ML-r2SCAN+rVV10 gives amorphous Ge–Sb–Te–Se (12 at.% Ge, 27 at.% Sb, 32 at.% Te and 29 at.% Se) (remark: a learned potential made the glass) a formation energy of -0.07 eV/atom. ML-r2SCAN gives a neutral antimony vacancy in ordered Sr0.5Ca2.5Sb2 [C2/m, monoclinic] (Sb-rich) a formation energy of 3.39 eV.